formula, space group, method, remark, result
Si0.81La0.1B0.09O0.74N0.77 glass, -, ML-r²SCAN, a learned potential made the glass, static dielectric constant 8.1
Zr3Ni2Si4, C2/m, ML-r²SCAN, -, estimated band gap 0.00 eV